Estimated by a model fitted to DFT

Q: What does surrogate r2SCAN+rVV10 give for a film of Zr2Si(001) [I4/mcm] on ZrW2(111) [Fd-3m]?
A: The work per unit area to separate the interface into two free surfaces is 4.81 J m⁻².

Task: estimate the surrogate r2SCAN+rVV10 result for a film of PtS(001) [P42/mmc] on CsCuO(100) [Cmcm].
Answer: work per unit area to separate the interface into two free surfaces 0.68 J m⁻²

Q: What does surrogate r2SCAN+rVV10 give for P63mc AlN(11-20) on Pm-3m LaAlO3(110)?
A: The work per unit area to separate the interface into two free surfaces is 2.39 J m⁻².

Task: estimate the surrogate r2SCAN+rVV10 result for a film of Ir3Si4(100) [Pnma] on TaMoN(001) [P4/nmm].
Answer: work per unit area to separate the interface into two free surfaces 2.03 J m⁻²

Task: estimate the surrogate r2SCAN+rVV10 result for a film of YCo5(10-10) [P6/mmm] on TiO2(101) [I41/amd] (remark: this method failed a lab check: work of separation).
Answer: work per unit area to separate the interface into two free surfaces 2.23 J m⁻²

Task: estimate the surrogate r2SCAN+rVV10 result for a film of BaTiO3(110) [P4mm] on SrCN2(11-20) [R-3m].
Answer: work per unit area to separate the interface into two free surfaces 1.08 J m⁻²

Q: What does surrogate r2SCAN+rVV10 give for a film of GaP(111)A [F-43m] on RuP2(010) [Pnnm]?
A: The work per unit area to separate the interface into two free surfaces is 1.56 J m⁻².

Task: estimate the surrogate r2SCAN+rVV10 result for a film of Al(100) [Fm-3m] on CuGaSe2(103) [I-42d] (remark: this method failed a lab check: work of separation).
Answer: work per unit area to separate the interface into two free surfaces 1.25 J m⁻²

Q: What does surrogate r2SCAN+rVV10 give for P-6m2 WC(11-20) on F-43m AlSb(111)B (remark: this method failed a lab check: work of separation)?
A: The work per unit area to separate the interface into two free surfaces is 2.04 J m⁻².

Q: What does surrogate r2SCAN+rVV10 give for a film of CaSnO3(100) [Pnma] on PtP2(110) [Pa-3]?
A: The work per unit area to separate the interface into two free surfaces is 2.4 J m⁻².

Task: estimate the surrogate r2SCAN+rVV10 result for P63/mmc Ho(0001) on Fd-3m HfMo2(111).
Answer: work per unit area to separate the interface into two free surfaces 3.81 J m⁻²

Q: What does surrogate r2SCAN+rVV10 give for a film of TbHg(100) [Pm-3m] on NiB(010) [Cmcm]?
A: The work per unit area to separate the interface into two free surfaces is 3.16 J m⁻².